These calculated values have been blurred a little, so none is exact

Q: What does approximate r2SCAN give for Br migration by the interstitial mechanism in ZnS (F-43m) (zinc-blende, charge +1)?
A: The migration barrier (in all three dimensions) is 0.94 eV.

Q: What does approximate HSE06 give for the Ga vacancy beside Mg at a Ga site in β-Ga2O3 (remark: Mg_Ga–v_Ga(-1) has rearranged away from the named sites; Mg_Ga–v_Ga can rearrange into a lower defect)?
A: The transition level above valence band (-1/-2) is 1.87 eV.

Q: What does approximate r2SCAN give for interstitial H diffusion in Y2O3 (Ia-3) (bixbyite, charge +1)?
A: The migration energy (in all three dimensions) is 0.65 eV.

Task: estimate the approximate HSE06 result for a complex of C replacing an O atom and Y at a Zr site in Hf0.5Zr0.5O2 in hafnia's polar orthorhombic form, with Hf and Zr in alternate (001) planes.
Answer: energy of the -2/-3 transition above the valence band top 4.01 eV

Task: estimate the approximate HSE06 result for a vacancy on the In site beside S at a P site in zinc-blende InP (remark: S_P–v_In(+1) can rearrange into a lower defect; S_P–v_In can rearrange into a lower defect).
Answer: +1/0 thermodynamic level (from VBM) 0.26 eV

Q: What does approximate HSE06 give for Al substituting for In adjacent to Si on the In sublattice in bixbyite In2O3 (remark: the host may rearrange around Al_In–Si_In(+3))?
A: The ε(+3/+2) − E_V is 0.69 eV.

Task: estimate the approximate HSE06 result for a complex of H at an interstitial site and the As-on-Si substitution at nearest-neighbour separation in α-quartz SiO2.
Answer: ε(0/-2) − E_V 6.47 eV

Q: What does approximate HSE06 give for Ba on Hf's site next to Zr on Hf's site in monoclinic HfO2 (P21/c) (remark: the host may rearrange around Ba_Hf–Zr_Hf(0))?
A: The ε(0/-2) − E_V is 1.73 eV.

Task: estimate the approximate r2SCAN result for Ge substituting B and migrating via a B vacancy [-2] in BAs (zinc-blende).
Answer: long-range migration barrier (in all three dimensions) 3.26 eV

Task: estimate the approximate HSE06 result for the Nb_Zr substitutional defect as a nearest neighbour of a vacancy on the O sublattice in monoclinic ZrO2.
Answer: fixed-charge binding energy for Nb_Zr(0) + v_O(+1) → Nb_Zr–v_O(+1) -0.05 eV

Task: estimate the approximate r2SCAN result for Br interstitial in charge state -1 in GaSb (zinc-blende) (remark: In r2SCAN, at the highest saddle, a mostly filled level lies 0.26 eV above the host's conduction edge, so with that method's gap the defect may not hold this charge there).
Answer: long-range migration barrier (in all three dimensions) 0.79 eV

Q: What does approximate HSE06 give for a nearest-neighbor pair of a Fe atom at an interstitial site and a Zn atom occupying a Si site in Si-I?
A: The transition level above valence band (0/-1) is 0.78 eV.